| Compound | Symmetry | Theory | Plasma frequency ω$_p$ [eV] |
|---|---|---|---|
| Sn$_2$Co$_2$Nd | #139 | ML-r²SCAN | 2.62 |
| Y5BiS4 | C2/m | ML-r²SCAN | 3.82 |
| Cu$_2$YTa$_3$ | #42 | ML-r²SCAN | 3.72 |
| Al$_2$CrCaN$_4$ | #48 | ML-r²SCAN | 0.52 |
| Zr5Si3Bi | P63/mcm | ML-r²SCAN | 2.64 |
| AuPd$_2$Mg$_3$ | #65 | ML-r²SCAN | 7.34 |
| Sn$_2$Ag$_4$Sr | #139 | ML-r²SCAN | 4.98 |
| CaIn4Pb5 | Cmmm | ML-r²SCAN | 6.22 |
| NiSrN | #131 | ML-r²SCAN | 3.86 |
| Sm3Al2Si4Ni21 | P-6m2 | ML-r²SCAN | 2.42 |
| PdRh$_3$Sr$_2$Ge$_4$ | #229 | ML-r²SCAN | 4.00 |
| Y2ScIn | P21/m | ML-r²SCAN | 1.71 |